Estimated by a model fitted to DFT

| Compound | Functional | Ideal work of separation [J/m2] |
|---|---|---|
| Nb<sub>5</sub>Te<sub>4</sub> (110)/TbZn (100) interface | ML-r2SCAN+rVV10 | 1.91 |